Output of a DFT surrogate for possibly hypothetical materials (not first-principles results).

CrSbSe in P2₁3 by ML-r2SCAN meta-GGA → m*_pol (electron) 0.93 m0
Zn4Te3S in P-43m by ML-r2SCAN meta-GGA → m*_pol (electron) 0.140 m0
NbInCa₂O₆ in P2₁/c by ML-r2SCAN meta-GGA → m*_pol (electron) 2.09 m0
Ti4Ta2O13 in Pbcn by ML-r2SCAN meta-GGA → m*_pol (electron) 4.5 m0
WKO₃F in P2₁/m by ML-r2SCAN meta-GGA → m*_pol (electron) 11.9 m0
HfCaGeO₅ in C2/c by ML-r2SCAN meta-GGA → m*_pol (electron) 0.83 m0
Zr₄ThHf₇Y₄N₂₀ in C2/c by ML-r2SCAN meta-GGA → m*_pol (electron) 0.56 m0
BaTeS₃ in Pnma by ML-r2SCAN+rVV10 and r2SCAN → m*_pol (electron) 1.58 m0
indium(III) fluoride (InF₃) in Fd3̄m by ML-r2SCAN meta-GGA → m*_pol (electron) 1.21 m0
GaBAuSe₃ in P1̄ by ML-r2SCAN meta-GGA → m*_pol (electron) 0.52 m0
NiSnCu₂S₄ in P1̄ by ML-r2SCAN meta-GGA → m*_pol (electron) 0.84 m0
MgSrBaSb₂ in Cmc2₁ by ML-r2SCAN+rVV10 and r2SCAN → m*_pol (electron) 0.385 m0
Sr3W2O9 in P63/mmc by ML-r2SCAN meta-GGA → m*_pol (electron) 4.9 m0
N₆H₁₂Cl₂GeSe₂ in Cmc2₁ by ML-r2SCAN+rVV10 and r2SCAN → m*_pol (electron) 1.25 m0
chromium(VI) oxide (CrO₃) in P6₃mc by ML-r2SCAN meta-GGA → m*_pol (electron) 8.5 m0
Sn₅Sr₂Ba₃Ge₃C₂O₂₅ in Pmm2 by ML-r2SCAN meta-GGA → m*_pol (electron) 0.62 m0
yttrium tantalate (YTaO₄) in I4₁/amd by ML-r2SCAN meta-GGA → m*_pol (electron) 1.53 m0
LaKGeSe₄ in P2₁ by ML-r2SCAN+rVV10 and r2SCAN → m*_pol (electron) 1.93 m0
Al₂Mg₅Si₂N₈ in Pbcn by ML-r2SCAN meta-GGA → m*_pol (electron) 0.41 m0
Ag₄Ca₃SrF₁₂ in C2/m by ML-r2SCAN meta-GGA → m*_pol (electron) 1.73 m0
Mg₄SiGeSe₄S₄ in P2₁ by ML-r2SCAN meta-GGA → m*_pol (electron) 0.57 m0
ScSb3Rh2O12 in P21/m by ML-r2SCAN meta-GGA → m*_pol (electron) 0.84 m0
K2GeSi3O9 in P63/m by ML-r2SCAN meta-GGA → m*_pol (electron) 0.79 m0
ordered CdTe₀.₂₅Se₀.₇₅ in R3m by ML-r2SCAN+rVV10 and r2SCAN → m*_pol (electron) 0.095 m0
Sr₅Si₂N₆ in C2/c by ML-r2SCAN meta-GGA → m*_pol (electron) 0.54 m0
SnAl₂Ba₂K₂O₁₁ in P2₁/c by ML-r2SCAN meta-GGA → m*_pol (electron) 6.1 m0
Ca2EuBi2 in P-3m1 by ML-r2SCAN+rVV10 and r2SCAN → m*_pol (electron) 0.57 m0
Ga2Te2S in I41md by ML-r2SCAN+rVV10 and r2SCAN → m*_pol (electron) 0.41 m0
Mg₃Te₂Se in Cc by ML-r2SCAN meta-GGA → m*_pol (electron) 0.223 m0
LuMgAgF₆ in P3̄1c by ML-r2SCAN meta-GGA → m*_pol (electron) 1.46 m0
AcKGeTe₄ in P2₁ by ML-r2SCAN+rVV10 and r2SCAN → m*_pol (electron) 0.94 m0
MgBe₃O₄ in Pm3̄m by ML-r2SCAN meta-GGA → m*_pol (electron) 0.62 m0